Machine-learning estimates, not calculations

At the surrogate r²SCAN+rVV10 level, C2/m NbSb2(20-1) on R-3m Sr3P2O8(01-12) (remark: this method failed a lab check: work of separation) shows an interface separation energy of 0.5 J m-2. At the surrogate r²SCAN+rVV10 level, the α-BaCu₂Se₂(101)/rhombohedral Ge₄As₂Te₇(0001) interface shows an interface separation energy of 0.4 J m-2. At the surrogate r²SCAN+rVV10 level, the full-Heusler Co₂FeAl(100)/cubic Laves phase NdMg₂(100) interface shows an interface separation energy of 3.1 J m-2. According to surrogate r²SCAN+rVV10, the fcc Cu(100)/anti-ThCr2Si2-type Gd₂BiO₂(103) interface has an interface separation energy of 1.5 J m-2. At the surrogate r²SCAN+rVV10 level, the orthorhombic PdSi(101)/hexagonal Co(101̄0) interface shows an interface separation energy of 3.4 J m-2. According to surrogate r²SCAN+rVV10, the A15 W(110)/tetragonal Nb₅Se₄(110) interface has an interface separation energy of 2.8 J m-2. According to surrogate r²SCAN+rVV10, the hexagonal Nb₅N₆(0001)/triclinic Ca₂V₂O₇(001) interface (remark: this method failed a lab check: work of separation) has an interface separation energy of 2.3 J m-2. According to surrogate r²SCAN+rVV10, Pm-3m NdHg(110) on R-3m GeSb2Te4(0001) (remark: this method failed a lab check: work of separation) has an interface separation energy of 1.2 J m-2. According to surrogate r²SCAN+rVV10, Pd(001) on CaWO₄(001) (remark: this method failed a lab check: a work of adhesion's change between two substrates) has a work of interfacial separation per unit area of 0.8 J m-2. At the surrogate r²SCAN+rVV10 level, Ni(111) on Ni₂B(101) (remark: this method has passed no lab check, and failed one on pairs that react) shows a work of interfacial separation per unit area of 4.2 J m-2. At the surrogate r²SCAN+rVV10 level, Fm-3m NdS(100) on I4/mcm RbN3(001) (remark: this method failed a lab check: work of separation) shows an interface separation energy of 0.7 J m-2. At the surrogate r²SCAN+rVV10 level, P63/mmc La(0001) on Pm-3m TiIr3(111) shows an interface separation energy of 3.7 J m-2. At the surrogate r²SCAN+rVV10 level, the hexagonal close-packed Os(0001)/rhombohedral Y₆WO₁₂(101̄1) interface (remark: this method failed a lab check: work of separation) shows an interface separation energy of 1.7 J m-2. At the surrogate r²SCAN+rVV10 level, the delafossite PtCoO₂(011̄2)/cubic GaN(111)B interface (remark: this method failed a lab check: work of separation) shows an interface separation energy of 2 J m-2. According to surrogate r²SCAN+rVV10, the α-Ga(111)/hexagonal CdSe(0001)A interface (remark: this method failed a lab check: work of separation) has an interface separation energy of 0.8 J m-2. According to surrogate r²SCAN+rVV10, the cubic ZrMo₂(110)/cubic VN(100) interface has an interface separation energy of 3.3 J m-2.